Machine-learning estimates, not calculations

ML-estimated r2SCAN+rVV10 run on Fm-3m Co(111) on R-3c InF3(01-12) (remark: this method failed a lab check: work of separation) finished: work of separation = 0.96 J/m²
ML-estimated r2SCAN+rVV10 run on Fd-3m Fe3O4(100) on Pm-3m TbHg(100) finished: work of separation = 3.56 J/m²
ML-estimated r2SCAN+rVV10 run on film of WB(001) (I41/amd) on PbBr2(101) (Pnma) (remark: this method failed a lab check: work of separation) finished: work of separation = 0.64 J/m²
ML-estimated r2SCAN+rVV10 run on Li(110)/BaO-terminated BaTiO3(001) (remark: this method failed a lab check: a work of adhesion's change between two substrates) finished: work of separation = 0.52 J/m²
ML-estimated r2SCAN+rVV10 run on film of In2O3(110) (Ia-3) on BeSe(110) (F-43m) finished: work of separation = 2.24 J/m²
ML-estimated r2SCAN+rVV10 run on film of Ti2C(100) (Fd-3m) on Ti8C5(01-12) (R-3m) finished: work of separation = 4.56 J/m²
ML-estimated r2SCAN+rVV10 run on film of AlSb(110) (F-43m) on BiAlO3(11-20) (R3c) finished: work of separation = 1.54 J/m²
ML-estimated r2SCAN+rVV10 run on P42/mnm MoO2(001) on P21/m NbSe3(001) finished: work of separation = 1.07 J/m²
ML-estimated r2SCAN+rVV10 run on Pb(111)/B-terminated Mo2B(001) (remark: this method has passed no lab check, and failed one on pairs that react) finished: work of separation = 1.6 J/m²
ML-estimated r2SCAN+rVV10 run on film of Nb2B3(010) (Cmcm) on TiSi(001) (Pnma) finished: work of separation = 3.76 J/m²
ML-estimated r2SCAN+rVV10 run on Pbam Ru5Si3(110) on Fm-3m GeTe(111) (remark: this method failed a lab check: work of separation) finished: work of separation = 2.23 J/m²
ML-estimated r2SCAN+rVV10 run on film of Ag2O3(010) (Fdd2) on AgTcO4(001) (I41/a) finished: work of separation = 1.03 J/m²
ML-estimated r2SCAN+rVV10 run on film of TiB2(10-12) (P6/mmm) on HgI2(001) (P42/nmc) (remark: this method failed a lab check: work of separation) finished: work of separation = 1.8 J/m²
ML-estimated r2SCAN+rVV10 run on film of CaGeN2(110) (I-42d) on KHoS2(0001) (R-3m) finished: work of separation = 0.56 J/m²
ML-estimated r2SCAN+rVV10 run on I4/mmm TaNi2(112) on Fm-3m Ni(100) finished: work of separation = 4.72 J/m²
ML-estimated r2SCAN+rVV10 run on film of GdVO4(100) (I41/amd) on RbCl(110) (Fm-3m) finished: work of separation = 0.7 J/m²